Within ML-r²SCAN with HSE06's shift, Nb21.2Si6.3Ti2.4O70.2 glass (remark: a learned potential made the glass; this method failed a lab check) is found to have an estimated optical gap E_opt from Tauc extrapolation of 4.3 eV.

monoclinic Ca2TlTaO6 [P21/m] was studied in ML-HSE06 with spin-orbit coupling where it matters, averaged at 300 K, over all directions, where its avg. mh* at the HSE06 level equals 2.0 m0.

Within ML-r²SCAN+rVV10 with HSE06 band edges, a titanium monosilicide (001) [Pnma]/Ag2GeS3(100) [Cmc21] Schottky contact (remark: this method failed a lab check) is found to have an n-type barrier height of 0.5 eV.

Within ML-DFT-r2SCAN, Hf2CrIr [Fm-3m] is found to have an estimated bandgap energy of 0.0 eV.

orthorhombic Y2Li2Ge3 [Cmcm] was studied in ML-DFT-r2SCAN, where its plasma energy ħω_p equals 2.1 eV.

Within ML-DFT-HSE06, Be4Zn5Te2Se5S2 [P21] is found to have an estimated bandgap energy of 3.3 eV.

orthorhombic MgZn2Se2S [Cmc21] was studied in ML-DFT-r2SCAN (remark: without LO-TO splitting), where its highest optical phonon frequency at Γ equals 341 cm-1.

Within ML-r²SCAN+rVV10 with HSE06 band edges, Cl on Se's site in AgInTeSe [Cc] (remark: further charges may be stable) is found to have an acceptor ionization energy (0/-) of 1.0 eV.

cubic TcGe [P213] was studied in ML-DFT-r2SCAN, where its G equals 89 GPa.

Within ML-DFT-r2SCAN, the (10-10) surface plane of hexagonal Ta2CaN [P-6m2] is found to have an E_surf of 1.4 J/m2.

monoclinic In7As5Te3 [Cc] was studied in ML-r²SCAN+rVV10 (remark: without LO-TO splitting), where its highest optical phonon frequency at Γ equals 228 cm-1.

Within ML-DFT-r2SCAN, amorphous Sb oxynitride with 35% N (remark: a learned potential made the glass) is found to have a formation energy per atom (ΔEf) of -1.1 eV atom⁻¹.

Within ML-r²SCAN+rVV10, amorphous C51Si32H17 at 2.766 g/cm³ (remark: a learned potential made the glass) is found to have a formation energy per atom (E_form) of 0.2 eV atom⁻¹.

arsenic-antimony-tellurium glass (48 at.% As, 20 at.% Sb and 32 at.% Te) was studied in ML-r²SCAN+rVV10 (remark: a learned potential made the glass), where its mass per unit volume equals 5.5 g/cm^3.

Within ML-DFT-r2SCAN, the (0001) surface plane of trigonal LiAl3GeSb2 [P3m1] is found to have an E_surf of 0.4 J/m2.

amorphous Al51As49 oxide was studied in ML-DFT-HSE06 (remark: a learned potential made the glass), where its estimated bandgap with tail states equals 4.8 eV.

triclinic Sr2Ca6CeTlSe10 [P1] was studied in ML-r²SCAN+rVV10, where its average electron effective mass equals 4 m0.

Within ML-DFT-HSE06, monoclinic NaBiTiO4 [P2/c] is found to have an estimated bandgap energy of 3.8 eV.

Within ML-DFT-r2SCAN, the (100) surface plane of tetragonal Zr4TiN5 [I4/m] is found to have a workfunction of 2.4 eV.

Within ML-r²SCAN+rVV10 with HSE06 band edges, 1L-PtSe2 contacted by Nb2CS2 (remark: this method failed a lab check) is found to have an n-type barrier height of 1.4 eV.

a scandium diboride (10-11) [P6/mmm]/silicon(110) [Fd-3m] Schottky contact was studied in ML-r²SCAN+rVV10 with HSE06 band edges (remark: this method failed a lab check), where its n-type barrier height equals 0.5 eV.

Within ML-DFT-r2SCAN, a dilute solid solution of rhodium in bcc Mo is found to have an enthalpy of solution from the pure element of 0.6 eV.

Within ML-r²SCAN and HSE06, Ta8Cu4S3O21 [P-1] is found to have a static k value of 22.

The (001) surface plane of monoclinic Li2PtSe3 [C2/m] was studied in ML-r²SCAN+rVV10, where its IP equals 4.0 eV.